# Predictions of a model fitted to DFT for known or invented materials (not calculations)

Compound	Space group	Case	Functional	Enthalpy of dissolution of the solute from its elemental form [eV]
Hf	P6_3/mmc	isolated Cu solute atom	ML-DFT (r2SCAN)	0.66
3C-Ag	-	isolated Nb solute atom	ML-DFT (r2SCAN)	1.84